A machine-learned model estimated all of the following values to approximate the stated functional; they are not calculations or measurements. Some random noise has been added.

Going by ML-predicted HSE06, the association energy (energy cost of separating the pair) for neutral pair from neutral constituents for a defect pair of a hydrogen interstitial defect and a nickel interstitial defect in zinc-blende Si0.5Ge0.5 (an ordered alloy) should be 1.2 eV.
The ML-predicted r²SCAN value of the best-site segregation energy for the Nb_i defect at the Ge(111) face beneath a layer of Cr$_{3}$Ge (remark: an idealized interface) is -2.8 eV.
What does ML-predicted r²SCAN+rVV10 give for the relaxed film-substrate work of separation of wolframite-type InTaO$_{4}$(010) covered first with zirconium at 10.0 atoms per nm² and then with Pt(001) (remark: this method failed a lab check: a work of adhesion's change between two substrates)? about 3.3 J m-2.
As for Co_Si–Zr_Si in Si-I, the pair binding energy for neutral pair from neutral constituents (isolated defects minus complex) with ML-predicted HSE06 comes out at 1.6 eV.
The binding energy (positive if they attract) (between neutral defects) obtained with ML-predicted HSE06 for Bi on O's site next to interstitial Al in HfSiO4 (I41/amd) is 3.22 eV.
With exchange and correlation described by ML-predicted r²SCAN, the interface segregation energy (referenced to the dopant inside the semiconductor, negative if the best interface site attracts it) for the PdGe/Si(001) interface with an interstitial scandium atom (remark: an idealized interface) is -2.4 eV.
With ML-predicted HSE06, the stepwise interstitial binding energy for the defect in diamond cubic Si (Fd-3m, cubic) made by adding the platinum interstitial to a vacancy with one As on neighbouring lattice sites (remark: all defects neutral) is 4.71 eV.
In the ML-predicted r²SCAN description of the molybdenum interstitial sitting between the Re film and the SiGe(001) surface (remark: an idealized interface), the solute segregation energy (energy with the dopant at its preferred interface site less that with it in the semiconductor) is -2.7 eV.
Note on a Cr–Mg defect pair (Crᵢ–Mg(W)) in 2H-tungsten diselenide (P6₃/mmc): association energy (neutral defects, energy cost of separating the pair) with ML-predicted HSE06 is 2.3 eV.
